Machine-learning estimates, not calculations

We ran estimated HSE06 on the nearest-neighbour pair of a single Mg atom replacing Si and substitutional Ti on the C site in 4H-SiC (remark: shallow levels aren't counted) and found that its +1/0 level relative to the VBM is 0.64 eV.
We ran ML-estimated HSE06 on a nearest-neighbor pair of a Fe_i interstitial and an Al atom occupying a W site in 2H-WSe2 in P63/mmc (remark: shallow levels aren't counted) and found that its 0/-1 thermodynamic level (from VBM) is 0.21 eV.
We ran estimated HSE06 on a vanadium interstitial defect paired with a carbon-for-boron substitution in cubic boron nitride in F-43m (remark: shallow levels aren't counted) and found that its (0/1-) defect level above the top of the valence band is 5.18 eV.
When the Cl_O-La_Sn complex in α-SnO in P4/nmm is calculated with ML-predicted HSE06 (remark: shallow levels aren't counted), the energy of the +2/0 transition above the valence band top is 0.12 eV.